Surrogate-model predictions

monoclinic hafnia, boron-tungsten pair (B_Hf–W_Hf) / ML-hybrid DFT (HSE06) / binding energy (positive if they attract) (B_Hf(-1) + W_Hf(+2) → B_Hf–W_Hf(+1)) 1.11 eV